Surrogate-model predictions

Ga(010) on OsB2(110) (ruthenium diboride structure)
functional: surrogate r2SCAN+rVV10
remark: this method has passed no lab check, and failed one on pairs that react
work of separation W<sub>sep</sub>: 2.5 J/m2